These calculated values have been blurred a little, so none is exact.

The predicted shift of the electron barrier for the B-doped a-Ti0.50(Si,Ge)0.50/Si0.5Ge0.5 contact stack (wide sample 9, dopant occupying Ge site 5 in the film, next to 2 Ti, 2 Ge and 2 Si), using approximate HSE06+SOC, is -0.05 eV.
Here the shift of the electron barrier for a substitutional phosphorus impurity at the a-Ti0.33(Si,Ge)0.67-on-Si0.5Ge0.5 contact (sample 2, atomic plane 1, Si site 1, first shell of 2 Ge and 2 Si) is given by approximate r2SCAN (Ansatz, unrelaxed, k points: 2) as about -0.37 eV.
In approximate r2SCAN (VASP, unrelaxed, k points: 4, spin orbit: False), the shift of the electron barrier associated with In_Ge at the a-Ti0.50(Si,Ge)0.50/Si0.5Ge0.5 contact (plane 3, site 3, 2 Ge + 2 Si neighbours, sample 10) is 0.42 eV.
Our approximate r2SCAN (VASP, relaxed) estimate of the shift of the electron barrier for Sb for Si in plane 5 (site 8, with 4 Si as neighbours) at a contact of amorphous Ti0.50Si0.50 on Si, wide sample 1 is about -0.26 eV.
For B_Si at the a-Ni0.50Si0.50/Si contact (plane 2, site 1, 4 Si neighbours, sample 2), the shift of the electron barrier at the approximate r2SCAN (VASP, relaxed) level of theory is 0.24 eV.
According to approximate r2SCAN (VASP, relaxed, force limit: 0.015, k points: 4, spin orbit: False), the shift of the electron barrier for a substitutional antimony impurity at the a-Ti0.33(Si,Ge)0.67-on-Si0.5Ge0.5 contact (sample 4, atomic plane 4, Si site 1, first shell of 1 Ge and 3 Si) equals -0.40 eV.
The approximate r2SCAN (VASP, relaxed) value of the shift of the electron barrier for In for Si in plane 2 (site 2, with 4 Si as neighbours) at a contact of amorphous Ti0.50Si0.50 on Si, sample 10 is about 0.28 eV.
The approximate r2SCAN (VASP, relaxed) number for the shift of the electron barrier of P for Ge in plane 1 (site 5, with 4 Ti and 2 Ge as neighbours) at a contact of amorphous Ti0.50(Si,Ge)0.50 on Si0.5Ge0.5, wide sample 9 is about -0.19 eV.
We report the approximate r2SCAN (VASP, relaxed) shift of the electron barrier for In for Si in plane 2 (site 4, with 2 Ti and 4 Si as neighbours) at a contact of amorphous Ti0.50Si0.50 on Si, sample 9 as about 0.1 eV.
In this work, the shift of the electron barrier for Sn for Si in plane 1 (site 2, with 3 Co and 4 Si as neighbours) at a contact of amorphous Co0.50Si0.50 on Si, sample 1 at the approximate HSE06+SOC level is about -0.05 eV.
Within approximate r2SCAN (VASP, relaxed, spin orbit: False), the shift of the electron barrier for substitutional Sn on Si site 2 (4 Si neighbors) in layer 4 of the a-Ti0.33(Si,Ge)0.67/Si0.5Ge0.5 contact (sample 3) comes to about 0.0 eV.
Turning to In_Si at the a-Ti0.50Si0.50/Si contact (plane 3, site 4, 4 Si neighbours, sample 14), the approximate HSE06+SOC shift of the electron barrier amounts to 0.33 eV.
If approximate r2SCAN (VASP, relaxed) is used for B for Si in plane 2 (site 4, with 4 Si as neighbours) at a contact of amorphous Pt0.50Si0.50 on Si, sample 2, the resulting shift of the electron barrier is about 0.20 eV.
